# Machine-learning estimates for known or invented materials

AlSbTe2S in P-3m1, #164
functional: ML-r²SCAN+rVV10
predicted smallest same-k valence-to-conduction gap with SOC: 0.9 eV

NbTeAsI2N in C2, #5
functional: ML-HSE
predicted smallest same-k valence-to-conduction gap with SOC: 1.3 eV